Machine-learning estimates, not calculations

compound; symmetry; system; theory; remark; result
4H-silicon carbide; P6₃mc; Sc on the Si site next to K in an interstitial position; ML-estimated HSE06; -; binding energy (positive if they attract) (Fermi level at mid-gap) 0.81 eV
alpha-quartz silicon dioxide; P3₂21; Zn on the Si site next to H in an interstitial position; ML-estimated HSE06; -; binding energy (positive if they attract) (between neutral defects) 6.09 eV
h-BN; P63/mmc; Ta on B's site next to interstitial Be; ML-HSE06; shallow levels aren't counted; transition level above valence band (-1/-2) 5.37 eV
zinc-blende gallium antimonide; -; Al on the Ga site next to C on the Sb site; surrogate HSE06; -; binding energy (positive if they attract) (between neutral defects) 0.12 eV